Machine-learning estimates, not calculations

Within estimated r2SCAN, Ba(C) diffusing via V(C) with charge -2 in 3C-SiC is found to have a hopping barrier for long-range diffusion of 4.48 eV. Within ML-r2SCAN, vacancy-mediated Fe diffusion in GeO2 (space group P42/mnm) (rutile, on Ge's site, paired with a vacancy of Ge, charge -5) is found to have a migration energy of 2.4 eV. Within estimated r2SCAN, Br in interstitial configuration in charge state +1 in hexagonal La2O3 is found to have an activation energy for migration of 1.01 eV. Within surrogate HSE06, the interstitial Mo atom with charge 0 in Al2O3 (space group C2/m) (θ-phase) is found to have an energy barrier for diffusion (excluding formation) of 0.62 eV. Within surrogate HSE06, Mo_int in the +2 charge state in zinc-blende CdTe is found to have an energy barrier for diffusion (excluding formation) of 0.94 eV. Interstitial Mo diffusion in GaP (space group F-43m) (zinc-blende, charge +2) was studied in ML-predicted r2SCAN, where its migration energy equals 1.15 eV. Interstitially diffusing Se, q = 0 in ZrO2 (tetragonal) was studied in ML-estimated r2SCAN, where its migration enthalpy equals 1 eV. Al(i) carrying total charge -1 in rock-salt MgO was studied in surrogate r2SCAN, where its activation energy for migration equals 1.31 eV. S in interstitial configuration with charge -2 in CaF2 (fluorite-type) was studied in ML-r2SCAN, where its diffusion barrier equals 1.1 eV. Mn hopping via vacancies in InP (space group F-43m) (zinc-blende, on In's site, paired with a vacancy of In, charge -4) was studied in estimated HSE06, where its kinetic barrier to long-range diffusion equals 1.82 eV. Within surrogate r2SCAN, As_int^+5 in hafnon, HfSiO4 is found to have a migration enthalpy of 1.49 eV. Ge_Zn with a neighbouring V_Zn [0] in ZnTe (zinc-blende) was studied in ML-estimated r2SCAN, where its kinetic barrier to long-range diffusion equals 1.69 eV.